SnYSr2N3 (P4_2/mcm, tetragonal); ML-DFT-r2SCAN; ratio of absorption cross-section to particle volume for a small sphere suspended in water at wavelengths of 700 to 1350 nm: 9 μm²/μm³
Rh2YbGe2 (I4/mmm, tetragonal); ML-DFT-r2SCAN; ratio of absorption cross-section to particle volume for a small sphere suspended in water at wavelengths of 700 to 1350 nm: 5.9 μm²/μm³
In2Rh3Mo (P4/mmm, tetragonal); ML-DFT-r2SCAN; ratio of absorption cross-section to particle volume for a small sphere suspended in water at wavelengths of 700 to 1350 nm: 4.2 μm²/μm³
ThTi8Zn2Cu6Rh2 (P4/mmm); ML-DFT-r2SCAN; ratio of absorption cross-section to particle volume for a small sphere suspended in water at wavelengths of 700 to 1350 nm: 4.6 μm²/μm³
Sn4Rh2Ni2La3 (P-3m1, trigonal); ML-DFT-r2SCAN; ratio of absorption cross-section to particle volume for a small sphere suspended in water at wavelengths of 700 to 1350 nm: 7.2 μm²/μm³
Sr2Rh4InP3 (P-4m2); ML-DFT-r2SCAN; ratio of absorption cross-section to particle volume for a small sphere suspended in water at wavelengths of 700 to 1350 nm: 5.9 μm²/μm³
CoLaN2 (P4_1, tetragonal); ML-DFT-r2SCAN; ratio of absorption cross-section to particle volume for a small sphere suspended in water at wavelengths of 700 to 1350 nm: 6.1 μm²/μm³
Ca2Ge3Sc4Si (P-4m2); ML-DFT-r2SCAN; ratio of absorption cross-section to particle volume for a small sphere suspended in water at wavelengths of 700 to 1350 nm: 4.6 μm²/μm³
Ga4Au3Y (P4/mmm, tetragonal); ML-DFT-r2SCAN; ratio of absorption cross-section to particle volume for a small sphere suspended in water at wavelengths of 700 to 1350 nm: 4.8 μm²/μm³
CaCu8P4 (I4/m); ML-DFT-r2SCAN; ratio of absorption cross-section to particle volume for a small sphere suspended in water at wavelengths of 700 to 1350 nm: 8.1 μm²/μm³
CaYb3Ga9Pd (Immm); ML-DFT-r2SCAN; ratio of absorption cross-section to particle volume for a small sphere suspended in water at wavelengths of 700 to 1350 nm: 4.9 μm²/μm³
TiZn4Mo (F-43m, cubic); ML-DFT-r2SCAN; ratio of absorption cross-section to particle volume for a small sphere suspended in water at wavelengths of 700 to 1350 nm: 4.3 μm²/μm³
YV2Ge2PdRu (Cmcm, orthorhombic); ML-DFT-r2SCAN; ratio of absorption cross-section to particle volume for a small sphere suspended in water at wavelengths of 700 to 1350 nm: 4.5 μm²/μm³
CoFeHoCaC4 (P4_1, tetragonal); ML-DFT-r2SCAN; ratio of absorption cross-section to particle volume for a small sphere suspended in water at wavelengths of 700 to 1350 nm: 4.9 μm²/μm³
NbTaSi4N8 (Pmma, orthorhombic); ML-DFT-r2SCAN; ratio of absorption cross-section to particle volume for a small sphere suspended in water at wavelengths of 700 to 1350 nm: 7.1 μm²/μm³
Au5Cu12Sr3Ba19 (Cmm2, orthorhombic); ML-DFT-r2SCAN; ratio of absorption cross-section to particle volume for a small sphere suspended in water at wavelengths of 700 to 1350 nm: 7.7 μm²/μm³